Rough figures, taken from calculations and perturbed at random

compound, system, functional, thermodynamic +4/+2 level above the valence band [eV]
bixbyite In2O3, Ge_In-W_In pair, approximate HSE06, 2.81